crystal  space group  case  method  remark  result
Ag(111) on Sr-ended SrMoO3(001) (cubic perovskite structure)  -  -  ML-r²SCAN+rVV10  this method failed a lab check  separation work 1.1 J/m²
Mo3Fe  No. 223  (2 1 1) face  ML-DFT (r2SCAN)  -  γ_surf 3.0 J/m²
ReI4  No. 13  (0 0 1) face, from the bulk band edges  ML-r²SCAN+rVV10  -  E_vac − E_VBM 5.9 eV
Ca2Sn3O8  No. 38  -  ML-r²SCAN+rVV10  -  formation energy from the elements -2.4 eV per atom
Sr2CaMnO6  No. 6  -  ML-r²SCAN+U  -  shear modulus μ 49 GPa
amorphous 67.5TeO2-22.7Al2O3-9.8TiO2 (mol%)  -  -  ML-r²SCAN with HSE06's shift  a learned potential made the glass; this method failed a lab check  predicted Eg (Tauc) 3.8 eV
orthorhombic KAs(001)/cubic BeS(111)B  -  -  ML-r²SCAN+rVV10 with HSE06 band edges  -  band offset VBM(KAs) − VBM(BeS) 2.1 eV
Zr2W3Co  No. 194  -  ML-DFT (r2SCAN)  -  bulk modulus B0 205 GPa
Sc3Co6Si6Sn2Mo3Pb2  P42/mmc  -  ML-r²SCAN+rVV10  -  bulk modulus B0 120 GPa
Zn3In2  P4132  Zn migration by the vacancy mechanism, path: the easiest  ML-r²SCAN on a learned potential's paths  -  diffusion energy barrier 0.3 eV
ScPt3 on a Cd2SeTe(001) substrate  -  -  ML-r²SCAN with HSE06 band edges  this method failed a lab check  n-type Schottky barrier 0.0 eV
cubic PbTiO3(110)/tetragonal CuGaSe2(101), fit 2  -  -  ML-r²SCAN+rVV10 with HSE06 band edges  -  band offset VBM(PbTiO3) − VBM(CuGaSe2) -1.7 eV
film of face-centered cubic Ag(111) on cubic ZrC(100), fit 2  -  -  ML-r²SCAN+rVV10  this method failed a lab check  ideal work of separation (W_sep) 1.7 J/m²
amorphous B50Cu50 oxynitride with 17% N  -  -  ML-r²SCAN+rVV10  a learned potential made the glass  Young's modulus of elasticity 61 GPa
ordered Sc2Hf0.5Zr0.5N3  No. 5  -  ML-DFT (r2SCAN)  -  formation energy from the elements -2.1 eV per atom
MgTi3N4  No. 221  (1 1 1) face  ML-DFT (r2SCAN)  -  γ_surf 2.8 J/m²
ordered Ca2Hf0.25Zr0.75NiO6  No. 14  -  ML-hybrid DFT (HSE06)  -  electronic part of the relative permittivity (εel) 5.9
ZrO2-terminated cubic perovskite-structured BaZrO3(001)–TiAl(101) interface  -  -  ML-r²SCAN+rVV10  this method failed a lab check  separation work 1.4 J/m²
Ba3ZnTe2Se3  No. 176  (31-40) face  ML-r²SCAN+rVV10  -  γ_surf 0.4 J/m²
FeHf2Si4  No. 8  -  ML-DFT (r2SCAN)  -  bulk modulus B0 146 GPa
lanthanum gallium garnet  No. 230  -  ML-DFT (r2SCAN)  -  formation energy from the elements -2.8 eV per atom
Nb4Co3CuO14  No. 47  Cu–Nb exchange defect, charge: 0  ML-DFT (r2SCAN)  -  energy cost of swapping two nearby atoms 1.0 eV
amorphous Fe67Ge18Nb15 oxide  -  -  ML-r²SCAN with HSE06's shift  a learned potential made the glass; this method failed a lab check  predicted Eg (Tauc) 4.1 eV
C6H5OLa  No. 3  -  ML-r²SCAN+rVV10  -  formation energy from the elements -0.4 eV per atom
interface between Nb3Tc and a-HfO2, interfacial oxygen 7 nm⁻²  -  -  ML-DFT (r2SCAN)  a learned potential made the glass; this method failed a lab check  Φm,eff 4.2 eV
amorphous Bi14S41Se45  -  -  ML-r²SCAN+rVV10  a learned potential made the glass  formation energy 0.0 eV per atom
β-Al1.5In0.25Ga0.25O3–β-AlIn0.5Ga0.5O3 heterointerface (substrate: β-Al1.25Ga0.75O3(010))  -  -  an ML model of a dielectric-dependent hybrid+SOC  this method failed a lab check  band offset VBM(β-Al1.5In0.25Ga0.25O3) − VBM(β-AlIn0.5Ga0.5O3) -0.2 eV
Co3Ni3Ge2PbO14  No. 2  -  ML-r²SCAN+U  -  electron effective mass 4 mₑ
Zn6Si3Sn2GeN12  P-1  -  ML-DFT (r2SCAN)  -  r2SCAN-calculated ε_inf 5.4
CuSc2O4  P212121  -  ML-DFT (r2SCAN)  -  effective mass of holes 12 mₑ
amorphous B0.6Ti0.4O1.7 on InGaP2  -  -  ML-r²SCAN with hybrid band edges  a learned potential made the glass; this method failed a lab check  band offset CBM(B0.6Ti0.4O1.7) − CBM(InGaP2) 1.4 eV
Sc2NbB6  No. 166  -  ML-DFT (r2SCAN)  -  intraband plasma energy at the r2SCAN level 4.6 eV